Output of a DFT surrogate for possibly hypothetical materials (not simulated directly)

ML-r2SCAN+rVV10 run on BL SnOI2 (remark: this method failed a lab check) finished: work of adhesion (W_ad) = 0.216 J m-2
ML-r2SCAN+rVV10 with HSE06 band edges run on AgInSeS (Cc), Mg on In's site, in the growth that favours it most (remark: further charges may be stable) finished: defect formation energy E^f for a mid-gap Fermi level = 0.73 eV
ML-r2SCAN+rVV10 with HSE06 band edges run on PdGeSe3 (C2/m), Se interstitial (Se_i), optimal growth conditions for forming the defect (remark: further charges may be stable) finished: defect formation energy E^f for a mid-gap Fermi level = 1.69 eV
ML-r2SCAN meta-GGA run on Hf9B2Te3AsO3 (C2/m) finished: G-modulus = 78 GPa
ML-r2SCAN meta-GGA run on Ta2GaPt (P63/mmc) finished: B_0 = 212 GPa
ML-r2SCAN meta-GGA run on CaInGeS4 (I-4) finished: G-modulus = 9.1 GPa
ML-r2SCAN meta-GGA run on Rb5Ta12N32 (P2/m) finished: estimated band gap E_g = 0.00 eV
ML-r2SCAN+rVV10 with HSE06 band edges run on Mg2Sn(110) grown on MnS(100) finished: valence band offset (Mg2Sn relative to MnS) = 1.83 eV